Rough figures, taken from calculations and perturbed at random

Sr on Hf's site in monoclinic HfO2 [P21/c] was studied in approximate DFT-HSE06 (remark: the host may rearrange around Sr_Hf(0)), where its E_CBM - E(0/2-) equals 4.18 eV.
A C_Si-Mg_Si pair in β-Si3N4 [P63/m] was studied in approximate DFT-HSE06, where its E_CBM - E(0/-) equals 4.65 eV.
Within approximate DFT-HSE06, C on B's site next to C on B's site in BN [F-43m] is found to have an E_CBM - E(+/0) of 1.57 eV.
An Ag_Zn-Na_Zn pair in wurtzite ZnO [P63mc] was studied in approximate DFT-HSE06, where its E_CBM - E(0/-) equals 1.49 eV.
A vacancy of O next to a vacancy of O in Si2N2O [Cmc21] was studied in approximate DFT-HSE06, where its E_CBM - E(0/-) equals 1.74 eV.
A S_O-Sn_Si pair in α-quartz SiO2 was studied in approximate DFT-HSE06 (remark: the host may rearrange around S_O–Sn_Si(-1)), where its E_CBM - E(0/-) equals 1.45 eV.